Approximate values from a learned model for possibly hypothetical materials

When La<sub>2</sub>Si<sub>3</sub>O<sub>9</sub> (P-1) is calculated with ML-r2SCAN meta-GGA, the ε<sub>s</sub> is 11.8.